# Estimates from a network trained on simulations for real and hypothetical materials (not simulated directly)

formula & space group & functional & spin-orbit-corrected cohesive energy E$_{coh}$ [eV/atom] \\
\hline
Au$_3$Ru$_3$Cr$_3$ThC$_4$ & P4/mbm & ML-r2SCAN & 5.5 \\
Sr2MnSbN & P4/mmm & ML-r2SCAN & 3.8 \\
Ga$_4$HgAs$_4$Se & R3m & ML-r²SCAN+rVV10 & 3.2 \\
Sn$_4$Au$_9$S$_{17}$ & Pbam & ML-r2SCAN & 3.3 \\
VSe$_5$ & Cmcm & ML-r²SCAN+rVV10 & 3.4 \\
Hf8F20I4N2Pb & P21/c & ML-r²SCAN+rVV10 & 5.8 \\
PdCsAs & P2$_1$/c & ML-r2SCAN & 3.2 \\
TiMn2W3 & P4/mmm & ML-r2SCAN & 5.6 \\
ScPtZn2 & Cmcm & ML-r2SCAN & 3.7 \\
Cs2Li4Ti2Te6O21 & P41 & ML-r2SCAN & 4.3 \\
TaSr$_3$F$_{11}$ & P2$_1$/c & ML-r2SCAN & 5.5 \\
Pd$_3$Sr$_2$Ge$_4$ & P4 & ML-r²SCAN+rVV10 & 4.3 \\
Sn$_5$Co$_3$V$_{36}$Ti$_6$ & R3 & ML-r2SCAN & 4.6 \\
ZrNb2Ga & I-4 & ML-r2SCAN & 5.6 \\
Pt$_3$Nb$_2$W & P2$_1$/m & ML-r2SCAN & 6.5 \\
Sr2Ti3InAu4 & Pmmn & ML-r2SCAN & 4.0 \\